Throughout this document, values are a machine-learned model's estimates of what the named functional would produce, not calculations or measurements. Some random noise has been added.

Modelling Ag(111) bonded to Ca-ended CaTiO₃(010) with an amount of Si equivalent to 0.33 ML in between (remark: this method failed a lab check: a work of adhesion's change between two substrates) with ML-predicted r2SCAN+rVV10, one finds that the relaxed film-substrate work of separation is about 1.38 J m-2.
The film-substrate work of separation (including relaxation, with the impurity remaining on the surface where it is more stable) for the interface between Au(111) and SnO₂(101) containing Si at a dose of 1.2e15 cm^-2 (remark: this method failed a lab check: a work of adhesion's change between two substrates), according to ML-predicted r2SCAN+rVV10, is 2.2 J m-2.
For CuZn(110) on GaN(101̄0) with F at 0.62 monolayer coverage between them (remark: this method failed its lab check), the ML-predicted r2SCAN+rVV10 relaxed work of separation (impurity left on the energetically preferred surface) is 1.6 J m-2.
According to ML-predicted DFT (r2SCAN), the relaxed work of separation (cost per unit area of detaching the film, with the impurity on the more favourable face) for the Ru(0001)-on-O-ended PdCoO₂(0001) interface carrying a sheet density of 1.3e15 S atoms per cm² (remark: not checked against measurements) equals about 0.4 J m-2.
With exchange and correlation described by ML-predicted DFT (r2SCAN), the separation energy per unit area (after relaxation, impurity kept on the side that minimizes the energy) for the Ag(001)/polar orthorhombic hafnia-structured HfO₂(210) interface after the addition of Cr at a coverage of 1/3 ML (remark: not checked against measurements) is about 1.17 J m-2.
As for a layer of CuAu(101) on a substrate of Hf-ended HfB₂(0001) with Al at 5.2 atoms per nm² sandwiched between them (remark: not checked against measurements), the work of separation with ML-predicted DFT (r2SCAN) comes out at about 3.3 J m-2.
